Machine-learning estimates, not calculations

polar orthorhombic HfO2, single Ta atom replacing Hf as a nearest neighbour of W substituting for Hf | ML-HSE06 (remark: shallow levels aren't counted) | location of ε(-4/-5) above the valence band edge 5.62 eV